Machine-learning estimates, not calculations

* m-HfO<sub>2</sub>, pair made of iodine on the oxygen site and molybdenum on the hafnium site: surrogate HSE06 hybrid DFT (remark: shallow levels aren't counted) donor level (0/+) above E<sub>v</sub> 3.96 eV
* HfZrO4 (Pc), Ag on Hf's site next to N on O's site, an ordered alloy: estimated HSE06 hybrid DFT (remark: shallow levels aren't counted) transition level (2+/4+) above E<sub>v</sub> 1.06 eV
* hexagonal La2O3 (P-3m1), interstitial N next to interstitial vanadium (V, which isn't a vacancy): ML-predicted HSE06 hybrid DFT (remark: shallow levels aren't counted) double donor level (+/2+) above E<sub>v</sub> 3.08 eV
* baddeleyite (ZrO<sub>2</sub>), pair made of iodine on the oxygen site and silicon on the zirconium site: ML-HSE06 hybrid DFT (remark: shallow levels aren't counted) transition level (+/3+) above E<sub>v</sub> 0.82 eV
* diamond (C), pair made of substitutional bismuth and substitutional phosphorus: ML-HSE06 hybrid DFT (remark: shallow levels aren't counted) acceptor level (−/0) above E<sub>v</sub> 4.62 eV
* 4H-SiC (P6<sub>3</sub>mc), pair made of beryllium on the silicon site and vanadium on the silicon site: estimated HSE06 hybrid DFT (remark: shallow levels aren't counted) triple acceptor level (3−/2−) above E<sub>v</sub> 3.12 eV
* sapphire (Al<sub>2</sub>O<sub>3</sub>), pair made of tungsten on the aluminum site and zirconium on the aluminum site: estimated HSE06 hybrid DFT (remark: shallow levels aren't counted) double acceptor level (2−/−) above E<sub>v</sub> 7.14 eV
* alpha-quartz SiO2 (P3221), N on O's site next to a vacancy of Si: ML-HSE06 hybrid DFT (remark: shallow levels aren't counted) transition level (3−/−) above E<sub>v</sub> 5.39 eV
* wurtzite AlN (P63mc), Hf on Al's site next to Lu on Al's site: estimated HSE06 hybrid DFT (remark: shallow levels aren't counted) donor level (0/+) above E<sub>v</sub> 4.51 eV
* beta-Si<sub>3</sub>N<sub>4</sub> (P6<sub>3</sub>/m), pair made of a lithium interstitial defect and an oxygen interstitial defect: ML-estimated HSE06 hybrid DFT (remark: shallow levels aren't counted) transition level (−/+) above E<sub>v</sub> 1.67 eV
* ZnO, pair made of fluorine on the oxygen site and zinc on the oxygen site: surrogate HSE06 hybrid DFT (remark: shallow levels aren't counted) transition level (3+/5+) above E<sub>v</sub> 0.48 eV
* zinc-blende GaP (F-43m), Be on Ga's site next to Nb on Ga's site: ML-predicted HSE06 hybrid DFT (remark: shallow levels aren't counted) acceptor level (−/0) above E<sub>v</sub> 1.43 eV
* Ge, pair made of substitutional carbon and substitutional antimony: ML-HSE06 hybrid DFT (remark: shallow levels aren't counted) donor level (0/+) above E<sub>v</sub> 0.64 eV
* h-BN, pair made of boron on the nitrogen site and fluorine on the nitrogen site: ML-predicted HSE06 hybrid DFT (remark: shallow levels aren't counted) double donor level (+/2+) above E<sub>v</sub> 1.13 eV